Q: What does ML-r2SCAN+U give for TaFeO₄ [P2₁/c]?
A: The vibrational free energy F_vib at T = 600 K is -42 meV atom⁻¹.

Task: estimate the ML-DFT-r2SCAN result for CaGa₂O₄ [P4₁22].
Answer: vibrational free energy F_vib at T = 600 K -39 meV atom⁻¹

Q: What does ML-r2SCAN+U give for NiVO₄ [Cmmm]?
A: The vibrational free energy F_vib at T = 600 K is -19 meV atom⁻¹.

Q: What does ML-DFT-r2SCAN give for Ba₆Ru₃O₁₂Cl₂ [P3̄m1]?
A: The vibrational free energy F_vib at T = 600 K is -111 meV atom⁻¹.

Q: What does ML-DFT-r2SCAN give for Mg₄SnGe [R3̄m]?
A: The vibrational free energy F_vib at T = 600 K is -142 meV atom⁻¹.

Task: estimate the ML-DFT-r2SCAN result for YSi₃N₅ [P2₁2₁2₁].
Answer: vibrational free energy F_vib at T = 600 K 26 meV atom⁻¹

Q: What does ML-r2SCAN+rVV10 give for Sr₃CaSe₄ [Cmmm]?
A: The vibrational free energy F_vib at T = 600 K is -191 meV atom⁻¹.

Q: What does ML-r2SCAN+U give for BiNi2AlP2O10 [P21/m]?
A: The vibrational free energy F_vib at T = 600 K is -12 meV atom⁻¹.

Task: estimate the ML-r2SCAN+U result for MnFe₂O₅ [Cmcm].
Answer: vibrational free energy F_vib at T = 600 K -27 meV atom⁻¹

Q: What does ML-r2SCAN+rVV10 give for Tl₄Y₃ScS₈ [R3̄m]?
A: The vibrational free energy F_vib at T = 600 K is -188 meV atom⁻¹.

Task: estimate the ML-DFT-r2SCAN result for Sr₂LaTaO₆ [P2₁/c].
Answer: vibrational free energy F_vib at T = 600 K -93 meV atom⁻¹

Q: What does ML-DFT-r2SCAN give for Ag₂HgGeSeS₃ [Cm]?
A: The vibrational free energy F_vib at T = 600 K is -202 meV atom⁻¹.